According to ML-r2SCAN, LaGdMg₂Sb₂O₂ (P4mm) has a hole mass of 0.38 m_e.
According to ML-r2SCAN, amorphous Zr–Si–O–H (19 at.% Zr, 13 at.% Si, 11 at.% O and 57 at.% H, density 2.289 g/cm³) (remark: a learned potential made the glass) has a static dielectric constant of 16.3.
At the ML-r2SCAN level, calcium gallium niobium oxide (Ca₂GaNbO₆) (P2₁/c) shows an electronic permittivity by r2SCAN of 4.43.
At the ML-HSE06 level, titanium substituting for tantalum (Ti_Ta) in tantalum nickel sulfide (Ta₂Ni₃S₈) (Pbam) (remark: further charges may be stable) shows a transition level above valence band (0/-1) of 0.23 eV.